# Machine-learning estimates for materials that may not exist (not first-principles results)

Task: estimate the ML-HSE06 result for CuZn₃InS₅ (P1).
Answer: electronic dielectric constant 5.63

Q: What does ML-r2SCAN give for K₂PtIn₂O₆ (C2/m)?
A: The effective hole mass is 3.4 mₑ.

Q: What does ML-r2SCAN, quasi-harmonic to first order give for Hf₃ZnB₈ (P6/mmm)?
A: The mean linear thermal expansion coefficient at 300 K from r2SCAN is 6.8 ppm/K.

Q: What does ML-r2SCAN+rVV10 give for monolayer SnS on In(001)?
A: The W_ad (unrelaxed) is 0.47 J/m2.

Q: What does ML-r2SCAN give for a (101̄2) slab of Mg₅Ir₂ (P6₃/mmc)?
A: The work function φ is 3.66 eV.

Q: What does ML-r2SCAN with HSE06 band edges give for F on the O site in LiNbO₃ (R3c) (growth conditions giving the lowest defect formation energy) (remark: further charges may be stable)?
A: The defect formation energy E^f for a mid-gap Fermi level is -0.87 eV.

Task: estimate the ML-r2SCAN result for DyZn6Fe3Rh18 (Cm).
Answer: ω_p 2.61 eV

Task: estimate the ML-r2SCAN+D4 result for BiAuS₃ (R3m).
Answer: E_form -0.10 eV atom⁻¹

Task: estimate the ML-r2SCAN result for Cu₂RuS₄ (Fd3̄m).
Answer: E_form -0.28 eV atom⁻¹

Task: estimate the ML-HSE06 result for amorphous Si₁₉.₅Y₇.₇Ta₆.₄O₆₆.₄ (remark: a learned potential made the glass).
Answer: estimated bandgap with tail states 5.28 eV

Task: estimate the ML-r2SCAN+rVV10 result for Rb₃YAc₂S₆ (C2/m).
Answer: bulk modulus K 40.9 GPa

Task: estimate the ML-r2SCAN result for Zn2Ge2B2O9 (Cmcm).
Answer: estimated energy band gap 3.42 eV